Estimates, from a fitted model

Columns: ML-estimated formation enthalpy [eV/atom]; ML-estimated room-temperature thermal conductivity [W/m·K]; ML-estimated melting temperature T_m [K]
Ag0.7Na2.3YCl6 | -2.1 0.64 741
In2Ag4Te5 | -0.26 0.492 951
silicon monotelluride | -0.15 3.89 1026
La7Ga7Co6 | -0.48 2.85 1177
InCu₃ | -0.06 116 1153
CsY₂AgRh₂O₇ | -2.1 1.66 1641
TbCu₂Pd₈ | -0.33 55 1568
Cs₇Fe₂Ag₃S₈ | -1.0 0.69 1050
Ta₀.₉₆Li₀.₀₄Al₃ (space group I4/mmm, #139) | -0.30 12.5 1939
Ga₂₂Mo₅ | -0.17 6.6 1065
CdPtF₄ | -1.8 1.75 995
Dy₂Mn₂Cu₂Rh₄O₁₅ | -1.8 2.96 1600
As₂Ag | 0.01 3.97 877
Si3PtO8 | -2.4 9.2 1348
SrLu₂ | -0.01 12.5 1265
NaYCl₄ | -2.4 1.39 836
MoH4 | 0.14 29.1 637
OsPtBr₂Cl₄ | -0.51 1.92 536
NbNi₂ | -0.23 49.5 1704
Sc₂Mn | -0.15 4.24 1356
K₃HfF₇ | -3.6 1.18 1107
Mn₂Pt₅ | -0.38 43.7 1870
TlCuO₂ (space group I-42d, #122) | -0.76 3.07 1036
Co₃Se | -0.09 3.94 1245